the lithium zinc aluminum telluride LiZn2AlTe4 [R3, no. 146] was studied in ML-r²SCAN, where its electronic permittivity by r2SCAN equals 6.63.
Within ML-r2SCAN+rVV10, ZnCdSe4 [I-42d] (temperature: 300) is found to have a mean lattice thermal conductivity with one isotope of each element at 300 K by the Boltzmann equation in r2SCAN of 2.04 W/(m K).
A (111) slab of silicon(IV) sulfide (SiS2) [Fd-3m, no. 227] was studied in ML-r²SCAN, where its surface energy equals 0.27 J/m2.
a film of P-4m2 InGaP2(100) [zincblende (110)] on P41212 Ti5Si4(001) was studied in ML-r2SCAN+rVV10 (remark: this method failed a lab check), where its work of separation equals 2.17 J/m².